1. SrSnO₃/LaScO₃ heterojunction, strained to KTaO₃ (001): an ML model of a dielectric-dependent hybrid with spin–orbit coupling (remark: this method failed a lab check) conduction band offset (second layer relative to the first layer) 2.46 eV
2. BaZnIBr3 (space group P-1), (10-2) surface: ML-r2SCAN ionization potential (IP) 6.84 eV
3. BaSr2PtO6 (space group P21/c): ML-r2SCAN+U+rVV10 (remark: without LO-TO splitting) highest optical phonon frequency at Γ 675 1/cm
4. amorphous Y58Sb26Mg16 oxynitride with 25% N: ML-r2SCAN (remark: a learned potential made the glass) ΔEf -2.51 eV per atom